Compound; Symmetry; Case; Functional; Remark; Formation energy with Fermi level at valence band top (charge 0) [eV]
LaAlO₃; P6₃cm, #185; lanthanum-on-aluminum antisite, growth conditions giving the lowest defect formation energy; ML-r²SCAN with HSE06 band edges; further charges may be stable; 2.18